A fitted model's guesses for materials that may not exist (not simulated directly)

Nitrogen substituting for oxygen (N_O) in BaLa2PdO5 (P4/mbm) (optimal growth conditions for forming the defect) was studied in ML-r2SCAN with HSE06 band edges (remark: further charges may be stable), where its formation energy for E_F in the middle of the band gap equals 3.04 eV.
Within ML-r2SCAN with HSE06 band edges, interstitial N in Ba2TaN3 (C2/c) (in the growth that favours it most) (remark: further charges may be stable) is found to have a formation energy for E_F in the middle of the band gap of 1.70 eV.
Within ML-r2SCAN+rVV10 with HSE06 band edges, As on P's site in K4Ba2SnP4 (P21) (in the growth that favours it most) (remark: further charges may be stable) is found to have a formation energy for E_F in the middle of the band gap of 0.06 eV.
Within an ML model of the study of a defect (r2SCAN, against HSE06's band edges), antimony substituting for phosphorus (Sb_P) in Cu2P7 (C2/m) (remark: further charges may be stable) is found to have a defect formation energy at mid-gap under the most favorable growth conditions of 0.29 eV.
Within an ML model of the study of a defect (r2SCAN+rVV10, against HSE06's band edges), tin substituting for bismuth (Sn_Bi) in Ca4Bi2O2Se5 (P4/mbm) (remark: further charges may be stable) is found to have a defect formation energy at mid-gap under the most favorable growth conditions of 0.56 eV.
S on Na's site in K2NaAlGeS5 (P1) (in the growth that favours it most) was studied in ML-r2SCAN with HSE06 band edges (remark: further charges may be stable), where its formation energy for E_F in the middle of the band gap equals 1.00 eV.
Within ML-r2SCAN with HSE06 band edges, nickel substituting for magnesium (Ni_Mg) in ordered Mg0.75Zn0.25O (P-43m) (optimal growth conditions for forming the defect) (remark: further charges may be stable) is found to have a formation energy for E_F in the middle of the band gap of 0.44 eV.
Hydrogen at an interstitial site (H_i) in Tl2SiTe3 (P2_1/c) (optimal growth conditions for forming the defect) was studied in ML-r2SCAN with HSE06 band edges (remark: further charges may be stable), where its formation energy for E_F in the middle of the band gap equals 1.27 eV.
Within ML-r2SCAN with HSE06 band edges, a plutonium-site vacancy (V_Pu) in YBi2PuO8 (C2/m) (optimal growth conditions for forming the defect) (remark: further charges may be stable) is found to have a formation energy for E_F in the middle of the band gap of 5.63 eV.
A germanium-site vacancy (V_Ge) in Hf2SnGe2O10 (C2) (optimal growth conditions for forming the defect) was studied in ML-r2SCAN with HSE06 band edges (remark: further charges may be stable), where its formation energy for E_F in the middle of the band gap equals 5.81 eV.
Within an ML model of the study of a defect (r2SCAN, against HSE06's band edges), interstitial Ni in ZnP (Pbca) (remark: further charges may be stable) is found to have a defect formation energy at mid-gap under the most favorable growth conditions of 1.46 eV.
An arsenic-site vacancy (V_As) in Zn2GeSiAs4 (I-4) (optimal growth conditions for forming the defect) was studied in ML-r2SCAN+rVV10 with HSE06 band edges (remark: further charges may be stable), where its formation energy for E_F in the middle of the band gap equals 2.09 eV.
Within ML-r2SCAN+rVV10 with HSE06 band edges, interstitial Ag in YAgTe2 (P-421m) (in the growth that favours it most) (remark: further charges may be stable) is found to have a formation energy for E_F in the middle of the band gap of 0.75 eV.
Within an ML model of the study of a defect (r2SCAN, against HSE06's band edges), cobalt at an interstitial site (Co_i) in beryllium oxide (P6_3mc) (remark: further charges may be stable) is found to have a defect formation energy at mid-gap under the most favorable growth conditions of 7.46 eV.
Iron substituting for copper (Fe_Cu) in Cu2TiSe3 (C2/m) (optimal growth conditions for forming the defect) was studied in ML-r2SCAN with HSE06 band edges (remark: further charges may be stable), where its formation energy for E_F in the middle of the band gap equals 0.36 eV.
Nitrogen substituting for oxygen (N_O) in Bi2Si3O9 (P6_3/m) (optimal growth conditions for forming the defect) was studied in ML-r2SCAN with HSE06 band edges (remark: further charges may be stable), where its formation energy for E_F in the middle of the band gap equals 2.97 eV.